Surrogate-model predictions for known or invented materials (not first-principles results)

Formula	Symmetry	Case	Functional	Remark	Result
filled skutterudite ThOs4As12	-	point defect v_{Th}, under the most favorable growth conditions for the defect	ML-r²SCAN with HSE06 band edges	further charges may be stable	formation energy with Fermi level at valence band top (charge 0) 2.54 eV
Ca1 Ra2 Sb2	P-3m1, no. 164	-	ML-r²SCAN+rVV10	-	elastic constant (C12) 22 GPa